compound  symmetry  functional  estimated electronic band gap Eg with SOC included [eV]
KCsGeCl4  No. 107  ML-DFT-HSE06  2.10
GaAl3Te4  No. 139  ML-r2SCAN+rVV10  0.00
RbK2NaMg6Sn2O12  C2/m  ML-DFT-HSE06  4.96
GeSi2Te6  No. 15  ML-DFT-HSE06  0.74
PbCuScS3  Cmcm  ML-DFT-HSE06  1.82
Zr2SnGeO8  I4/m  ML-DFT-r2SCAN  4.23
La11Y3Al3In5Rh  P4mm  ML-DFT-r2SCAN  0.00
Sr3Zn6CdTe4S6  P-4m2  ML-HSE06+D3  1.63
CoSeS2  No. 115  ML-DFT-HSE06  0.11
Ag2CdGeSe4  I-4  ML-HSE06+D3  1.06
RbAgPuO2Te  P21/m  ML-r2SCAN+rVV10  0.07
TlBa2SbAs  No. 11  ML-DFT-HSE06  0.00
SnAg2CeI8  No. 10  ML-r2SCAN+rVV10  0.04
AgCu3Th4K4Se12  No. 63  ML-DFT-HSE06  1.88
ScLaSbTe  No. 160  ML-r2SCAN+rVV10  0.00
ScHfAl  Cmmm  ML-DFT-r2SCAN  0.00
Au2NiV4TiZr  No. 26  ML-DFT-r2SCAN  0.00
Cd2GeO4  R-3  ML-DFT-HSE06  2.97
Y2Te2S  Ibam  ML-DFT-HSE06  0.40
Al31BiSe32S16  No. 8  ML-HSEsol  2.59
FrOsO3N  Pnma  ML-DFT-r2SCAN  3.28
Pt5K2Si3  No. 72  ML-DFT-r2SCAN  0.00
SnHf3O8  No. 215  ML-DFT-HSE06  5.79
SnZnCuNb  No. 47  ML-DFT-r2SCAN  0.00